Within ML-r2SCAN, tetragonal intermetallic ZrTa2Mn3 (No. 123) is found to have a modulus of rigidity (G) of 92 GPa.